Estimated by a model fitted to DFT

cubic ZrN(100)/cubic Ar(100) / ML-predicted r2SCAN+rVV10 (remark: this method failed a lab check: work of separation) / W_sep 0.19 J/m²
layered boron nitride-structured BN(0001) covered by Ba(110) / ML-predicted r2SCAN+rVV10 (remark: this method failed its lab check) / W_sep 0.2 J/m²
hexagonal Ti(0001)/cubic InP(100) / ML-predicted r2SCAN+rVV10 (remark: this method failed a lab check: work of separation) / W_sep 3.5 J/m²
half-Heusler TaRuSb(110)/rhombohedral KNdS2(10-14) / ML-predicted r2SCAN+rVV10 / W_sep 1.02 J/m²
cubic ZnSe(110)/tetragonal AuI(001) / ML-predicted r2SCAN+rVV10 / W_sep 0.17 J/m²
rhombohedral B6As(10-11)/cubic Si(111) / ML-predicted r2SCAN+rVV10 / W_sep 2.48 J/m²
orthorhombic OsP2(001)/TiO2(101) [I4_1/amd] / ML-predicted r2SCAN+rVV10 / W_sep 1.15 J/m²
hexagonal V2AlC(0001)/rhombohedral RbHoO2(0001) / ML-predicted r2SCAN+rVV10 (remark: this method failed a lab check: work of separation) / W_sep 0.38 J/m²
C15 ScNi2(111)/orthorhombic Hf3AlN(001) / ML-predicted r2SCAN+rVV10 / W_sep 3.95 J/m²
bcc W(110)/monoclinic Al2Ge2O7(110) / ML-predicted r2SCAN+rVV10 (remark: this method failed a lab check: work of separation) / W_sep 2.14 J/m²
pyrochlore Bi2Ru2O7(110)/cubic BeSe(110) / ML-predicted r2SCAN+rVV10 (remark: this method failed a lab check: work of separation) / W_sep 1.7 J/m²
antifluorite Li2O(111)/rhombohedral GeSb2Te4(0001) / ML-predicted r2SCAN+rVV10 / W_sep 0.31 J/m²